Approximate values from a learned model for possibly hypothetical materials (not simulated directly)

ML-r2SCAN+rVV10 predicts that Sr2Pt4LiBi3 in P-4m2 has a highest plasma frequency of 4.24 eV. ML-r2SCAN gives tetragonal ScNiRh2 intermetallic in #123 an interband ε2 (1 eV) of 54.5. ML-r2SCAN gives orthorhombic LaMn4CoIr5Pd in #38 an elastic constant (C13) of 121 GPa. ML-r2SCAN predicts that tetragonal CaPr4Os5 intermetallic in #123 has a Young's modulus of 95 GPa. ML-r2SCAN predicts that PbAl2O4 in Ama2 has a highest longitudinal phonon frequency at gamma of 961 cm-1. ML-r2SCAN predicts that rhombohedral barium indium oxide BaInO3 in #167 has a reflectance (633 nm) of 15.8 %. ML-r2SCAN predicts that tetragonal La2Ni intermetallic in #140 has an interband ε2 (1.5 eV) of 31.9. ML-r2SCAN + spin-orbit coupling predicts that tetragonal nickel zinc oxide Ni15ZnO16 in #123 has a valence spin splitting of 0.00 meV. ML-r2SCAN+rVV10 with HSE06 band edges gives Ba3P2O8(0001) covered by BeAl2O4(100) a conduction offset (film less substrate) of 1.86 eV. ML-r2SCAN shifted to the HSE06 gap predicts that orthorhombic Ba2TaO3N in #63 has a birefringence at 589 nm of 0.44. ML-r2SCAN predicts that the (20-1) monoclinic Al4GeH8 surface in #12 has an estimated gap at face of 2.24 eV. ML-r2SCAN gives monoclinic Na3HSn2O6 in #12 a cohesive energy of 4.20 eV/atom.